Output of a DFT surrogate for known or invented materials (not simulated directly):

| Formula | Functional | Remark | φ_Bn [eV] |
|---|---|---|---|
| single-layer GaSe on a Bi(01-12) electrode | ML-r2SCAN+rVV10 with HSE06 band edges | this method failed a lab check | 0.8 |
| single-layer WSSe (Se side down) on an Au(100) electrode | ML-r2SCAN+rVV10 with HSE06 band edges | this method failed a lab check | 1.1 |
| monolayer MoSe2 on AuIn2(111) | ML-r2SCAN+rVV10 with HSE06 band edges | this method failed a lab check | 0.6 |
| single-layer GaTe on a Ru(10-10) electrode | ML-r2SCAN+rVV10 with HSE06 band edges | this method failed a lab check | 0.8 |
| monolayer WSe2 on NiSi2(111) | ML-r2SCAN+rVV10 with HSE06 band edges | this method failed a lab check | 0.9 |
| single-layer TiS3 on a Cu(100) electrode | ML-r2SCAN+rVV10 with HSE06 band edges | this method failed a lab check | 0.2 |
| single-layer PtS2 on a ZrSiTe electrode | ML-r2SCAN+rVV10 with HSE06 band edges | this method failed a lab check | 0.8 |
| single-layer HfS2 on a HfTe2 electrode | ML-r2SCAN+rVV10 with HSE06 band edges | this method failed a lab check | 0.3 |
| single-layer MoS2 on a Cu3Au(111) electrode | ML-r2SCAN+rVV10 with HSE06 band edges | this method failed a lab check | 0.5 |
| single-layer GaS on a HfN(100) electrode | ML-r2SCAN+rVV10 with HSE06 band edges | this method failed a lab check | 0.6 |
| single-layer Sb2Te3 on a TaN(100) electrode | ML-r2SCAN+rVV10 with HSE06 band edges | this method failed a lab check | -0.4 |
| single-layer BiOCl on a VN(100) electrode | ML-r2SCAN+rVV10 with HSE06 band edges | this method failed a lab check | -0.4 |
| single-layer MoSSe (S side down) on a TiTe2 electrode | ML-r2SCAN+rVV10 with HSE06 band edges | this method failed a lab check | 0.6 |
| single-layer InSe on an Os(0001) electrode | ML-r2SCAN+rVV10 with HSE06 band edges | this method failed a lab check | 0.7 |
| single-layer SnS on a Pd(100) electrode | ML-r2SCAN+rVV10 with HSE06 band edges | this method failed a lab check | 0.8 |
| single-layer Bi2Se3 on an Ag(100) electrode | ML-r2SCAN+rVV10 with HSE06 band edges | this method failed a lab check | -0.9 |
| single-layer PbI2 on an Ir(111) electrode | ML-r2SCAN+rVV10 with HSE06 band edges | this method failed a lab check | 0.4 |
| single-layer ZrS3 on a Mg(10-10) electrode | ML-r2SCAN+rVV10 with HSE06 band edges | this method failed a lab check | 0.1 |
| single-layer PdS2 on a Nb(110) electrode | ML-r2SCAN+rVV10 with HSE06 band edges | this method failed a lab check | 1.3 |
| single-layer PdS2 on a TiN(110) electrode | ML-r2SCAN+rVV10 with HSE06 band edges | this method failed a lab check | 0.9 |
| single-layer WSSe (S side down) on a HfN(100) electrode | ML-r2SCAN+rVV10 with HSE06 band edges | this method failed a lab check | 0.4 |
| single-layer SnO on a ZrSiS electrode | ML-r2SCAN+rVV10 with HSE06 band edges | this method failed a lab check | 2.5 |
| single-layer PtSe2 on a VSe2 electrode | ML-r2SCAN+rVV10 with HSE06 band edges | this method failed a lab check | 1.0 |
| monolayer α-In2Se3 (octahedral In down) on Td-MoTe2 | ML-r2SCAN+rVV10 with HSE06 band edges | this method failed a lab check | -0.2 |
| single-layer antimonene on a HfSiS electrode | ML-r2SCAN+rVV10 with HSE06 band edges | this method failed a lab check | 1.2 |
| single-layer Bi2Te3 on a W(111) electrode | ML-r2SCAN+rVV10 with HSE06 band edges | this method failed a lab check | -0.7 |
| single-layer SnO on an IrTe2 electrode | ML-r2SCAN+rVV10 with HSE06 band edges | this method failed a lab check | 2.3 |
| single-layer MoSi2N4 on a TiN(100) electrode | ML-r2SCAN+rVV10 with HSE06 band edges | this method failed a lab check | -0.1 |
| monolayer SnS2 on ZrSiTe | ML-r2SCAN+rVV10 with HSE06 band edges | this method failed a lab check | 0.3 |
| single-layer Bi2Te3 on a RhTe2 electrode | ML-r2SCAN+rVV10 with HSE06 band edges | this method failed a lab check | -0.2 |
| single-layer ZrNCl on a VN(100) electrode | ML-r2SCAN+rVV10 with HSE06 band edges | this method failed a lab check | 0.1 |
| single-layer PbI2 on a Re(0001) electrode | ML-r2SCAN+rVV10 with HSE06 band edges | this method failed a lab check | -0.1 |